Estimates from a network trained on simulations for materials that may not exist:

Within ML-r²SCAN+rVV10 on a learned potential's paths, niobium vacancy hopping in Nb3AlSi2Sb3 (space group #59) (ion charge: 2, path: the easiest) is found to have a migration energy barrier of 2.91 eV.

Within ML-r²SCAN+U, Fe5P3Au2O15 (space group #62) is found to have a compression modulus of 119 GPa.

the interface between Sb(0001) and β-gallia-structured Al2O3(100) was studied in ML-r²SCAN+rVV10 (remark: this method failed a lab check), where its ideal work of separation (W_sep) equals 0.26 J/m^2.

Cs4OBr2 (space group I4/mmm) was studied in ML-r2SCAN meta-GGA, where its static relative permittivity equals 9.8.

Sr2MnAmO6 (space group #225) was studied in ML-HSE06 hybrid DFT, where its ε∞ equals 5.45.

Within ML-DFT (PBEsol), the Cr3CoAu3B2(11-22) surface (space group #189) is found to have a surface energy per unit area of 1.75 J/m^2.

Within ML-r2SCAN meta-GGA, the NaTlTe(101) surface (space group #62) is found to have a valence band maximum below the vacuum level of 3.97 eV.

HfTi2C3 (space group #164) was studied in ML-DFT-LDA, where its rigidity modulus equals 195 GPa.

Within ML-r2SCAN meta-GGA, the RaCa2Ti2O7(100) surface (space group #36) is found to have a valence band maximum below the vacuum level of 3.99 eV.

Within ML-DFT (PBEsol), Dy6TmS8 (space group #63) is found to have a rigidity modulus of 52 GPa.

a crystalline Ta3ZrC4 gate on ZrO2 was studied in ML-r2SCAN meta-GGA (remark: a learned potential made the glass; this method failed a lab check), where its effective work function equals 3.86 eV.

The neutral oxygen vacancy in Cs2Cd2O3 (space group #14) (O-rich) was studied in ML-r2SCAN meta-GGA, where its defect formation enthalpy ΔHf equals 2.81 eV.

Within ML-r2SCAN meta-GGA, the (010) surface of HfSi2Hg4Te2O14 (space group Fddd) (from the bulk band edges) is found to have a valence band maximum below the vacuum level of 6.78 eV.

Within ML-r2SCAN meta-GGA, the (12-32) surface of V5PS4 (space group P-3c1) is found to have a work function Φ of 4.31 eV.

Within ML-r²SCAN+rVV10, the (100) surface of Na2Pt3P (space group P4332) is found to have a surface energy per unit area of 1.19 J/m^2.

Within ML-r²SCAN+rVV10, In(101) on LiAlO2(100) (γ-LiAlO2 structure) (remark: this method failed a lab check) is found to have an ideal work of separation (W_sep) of 0.36 J/m^2.